Please note that all values here are machine-learned estimates of the indicated method's results, not actual calculations or measurements. Some random noise has been added.

With exchange and correlation described by ML-predicted r2SCAN+rVV10, the film-substrate work of separation (including relaxation, with the impurity remaining on the surface where it is more stable) for the RuAl(110)/IrO$_2$(110) interface after the addition of 5.0e14 O atoms per square centimetre (remark: this method has passed no lab check, and failed one on pairs that react) is 2.4 J m⁻².
Entry for a film of Pd(111) on MoC(10$\bar{1}$0) with an amount of H equivalent to 1/2 ML at the interface (remark: this method has passed no lab check, and failed one on pairs that react): ML-predicted r2SCAN+rVV10 film-substrate work of separation (including relaxation, with the impurity remaining on the surface where it is more stable) = 2.7 J m⁻².
Turning to the Pb(111)/NaCl(001) stack with O at a dose of 5.6e14 cm^-2 between the layers (remark: this method failed a lab check: a work of adhesion's change between two substrates), the ML-predicted r2SCAN+rVV10 work of separation (relaxed, with the impurity staying on whichever surface gives the lower energy) amounts to 0.3 J m⁻².
Entry for TiN(001) on baddeleyite-type ZrO$_2$($\bar{1}$11) with 1.1e15 Cl atoms per square centimetre trapped beneath the film (remark: this method failed a lab check: a work of adhesion's change between two substrates): ML-predicted r2SCAN+rVV10 work of adhesion (energy per area to part the interface into relaxed surfaces, leaving the impurity where the energy is lower) = about 0.66 J m⁻².
In the case of Al$_3$Sc(111) on TiSi(001) with B at 9.2 atoms per nm² trapped beneath the film (remark: not checked against measurements), the relaxed film-substrate work of separation from ML-predicted r²SCAN is about 2.2 J m⁻².
Going by ML-predicted r2SCAN+rVV10, the relaxed film-substrate work of separation for the interface between Rh(111) and LaAlO$_3$(10$\bar{1}$0) containing 1.1e15 Mg atoms per square centimetre (remark: this method failed a lab check: a work of adhesion's change between two substrates) should be 1.4 J m⁻².
According to ML-predicted r²SCAN, the film-substrate work of separation (including relaxation, with the impurity remaining on the surface where it is more stable) for an interface holding an amount of S equivalent to 1 ML between Sn(100) and 4H-type SiC(11$\bar{2}$0) (remark: not checked against measurements) equals 0.49 J m⁻².
The ML-predicted r2SCAN+rVV10 result for the relaxed work of separation (impurity left on the energetically preferred surface) of the Mo(110)/Y$_2$O$_3$(110) junction incorporating a sheet density of 7.6e14 B atoms per cm² (remark: this method failed a lab check: a work of adhesion's change between two substrates) is 2.5 J m⁻².
At the ML-predicted r²SCAN level, the relaxed interfacial work of separation for Pd(001) on rutile-type TiO$_2$(110) with 1.2e15 Cl atoms per square centimetre where the two meet (remark: not checked against measurements) is about 0.4 J m⁻².
Checked the ML-predicted r²SCAN work of separation (relaxed separated slabs minus the joined interface, per unit area, with the impurity on its preferred side) for the Cu(111)/Nb-terminated NbB$_2$(0001) interface after the addition of B at a coverage of 0.15 ML (remark: not checked against measurements) and got 3.7 J m⁻².
[ML-predicted r²SCAN] The relaxed work of separation for In(101) on BaF$_2$(111) with 9.1 atoms of F per square nanometre where the two meet (remark: not checked against measurements) is 0.66 J m⁻².
The ML-predicted r2SCAN+rVV10 result for the work of separation after relaxation of the Rh(111)-on-LaAlO$_3$(10$\bar{1}$4) interface carrying B at 4.9 atoms per nm² (remark: this method failed a lab check: a work of adhesion's change between two substrates) is 2.17 J m⁻².
For TaSi$_2$(10$\bar{1}$1) coated with TiN(001), with B at a coverage of 1/3 ML at the boundary (remark: not checked against measurements), we find the ML-predicted r²SCAN impurity-modified work of separation to be 1.2 J m⁻².
